Formula, Symmetry, Theory, Total infrared intensity [km/mol]
monoclinic K2Cu2GeSe4, P2/c, ML-r²SCAN, 1025
orthorhombic CrNO4, Imma, ML-r2SCAN+U and HSE06, 4976
tetragonal Hf15SiO32, P-4m2, ML-PBEsol+U, 36962
C24H34N4O6, P-1, ML-r²SCAN, 12857
rhombohedral CoCr2GeO6, R3, ML-r2SCAN+U and HSE06, 7654
Y5ReAgSe9S, P-1, ML-r²SCAN, 5061
tetragonal BaSnCl4, P4/nmm, ML-r2SCAN+rVV10 and r2SCAN, 1499
tetragonal Zn3P2S8, I-4m2, ML-r2SCAN+rVV10 and r2SCAN, 4195
trigonal NaLi2MgH5, P31m, ML-r²SCAN, 12839
orthorhombic CoP2O7, Fdd2, ML-r2SCAN+U and HSE06, 9933
cubic antiperovskite Mg3SbN, -, ML-r²SCAN, 4852
rhombohedral RbLi6OsO6, R-3m, ML-r²SCAN, 8700
orthorhombic LuSc3O6, Pcca, ML-r2SCAN+rVV10 and r2SCAN, 10291
orthorhombic BaCaZnSbAs, Cmc21, ML-r2SCAN+rVV10 and r2SCAN, 1332
orthorhombic Mg2(SeO3)F2, Pnma, ML-r²SCAN, 3320
Ca3AlRhO6, R-3c, ML-r²SCAN, 7198